1. SnGe7Te8 in R3m, Li on Sn's site, in the growth that favours it most: ML-r2SCAN+rVV10 with HSE06 band edges (remark: further charges may be stable) energy of defect formation with the Fermi level at the gap centre -0.46 eV
2. (0001) trigonal GdV surface in P-3m1: ML-DFT (r2SCAN) E_surf 0.79 J/m^2
3. orthorhombic Pb₂Bi₂O₇ in Cmmm: ML-DFT (r2SCAN) me* 0.54 m₀
4. a-Hf₁₃.₄Al₁₀Nb₇.₂Y₃.₈O₆₅.₆: ML-r2SCAN+rVV10 (remark: a learned potential made the glass) dens. 6.42 g/cm3